Task: estimate the ML-r2SCAN+U result for Gd<sub>4</sub>Co<sub>3</sub>O<sub>10</sub> (Cmce, no. 64).
Answer: spin polarisation at Fermi level 98 %

Task: estimate the ML-r2SCAN+SOC result for C<sub>12</sub>H<sub>8</sub>ClNO<sub>5</sub>Mo (P-1, no. 2).
Answer: r2SCAN gap with the coupling 2.24 eV

Task: estimate the ML-DFT-r2SCAN result for WCo2Rh (Amm2).
Answer: lowest plasma frequency 2.21 eV

Task: estimate the ML-DFT-r2SCAN result for CaNiAl<sub>4</sub> (Cmcm, no. 63).
Answer: highest phonon frequency 390 cm-1

Task: estimate the ML-r2SCAN+rVV10 result for VSnSe<sub>2</sub>F (P4/nmm, no. 129).
Answer: cohesive energy with spin-orbit coupling 4.09 eV/atom

Q: What does ML-DFT-r2SCAN give for MnNi<sub>6</sub>Al<sub>5</sub> (Cmmm, no. 65)?
A: The largest atomic moment is 3.74 μB.

Task: estimate the ML-DFT-r2SCAN result for Sr<sub>2</sub>AgAu<sub>3</sub>As<sub>4</sub> (P-4m2, no. 115).
Answer: Poisson ratio 0.382

Task: estimate the ML-DFT-r2SCAN result for Cs<sub>2</sub>SrH<sub>4</sub> (I4/mmm, no. 139).
Answer: gap slope with pressure -58 meV/GPa

Task: estimate the ML-DFT-r2SCAN result for V<sub>4</sub>AgTe (C2/c, no. 15).
Answer: states at Fermi level with spin-orbit coupling 0.67 per eV per atom

Task: estimate the ML-r2SCAN+rVV10 result for the Nb<sub>2</sub>AlC(0001)/ErMg(110) interface, coincidence cell 3.
Answer: shortest distance across 2.91 Å

Q: What does ML-r2SCAN+rVV10 give for amorphous Bi57Ti33Ta10 oxide (remark: a learned potential made the glass)?
A: The mean bond length is 2.159 Å.

Task: estimate the ML-DFT-r2SCAN result for PdTm6Al (C2/m).
Answer: interband ε2 (0.5 eV) 67

Q: What does ML-DFT-r2SCAN give for Ca<sub>6</sub>Ti<sub>6</sub>Si<sub>4</sub>Pd<sub>9</sub>Au<sub>9</sub> (P3m1, no. 156)?
A: The reflectance (550 nm) is 52.0 %.

Q: What does ML-r2SCAN+rVV10 give for Cs(NH<sub>3</sub>)<sub>2</sub>NH<sub>2</sub> (C222<sub>1</sub>, no. 20)?
A: The distance to the next valence band is 0.004 eV.

Task: estimate the ML-DFT-r2SCAN result for Cu<sub>2</sub>CdSiSe<sub>4</sub> (I-42m, no. 121).
Answer: hydrostatic bulk modulus 69 GPa

Q: What does ML-r2SCAN+SOC give for Cs2SiSe2S (C2/m)?
A: The conduction spin splitting coefficient α is 0.0000 eV Å.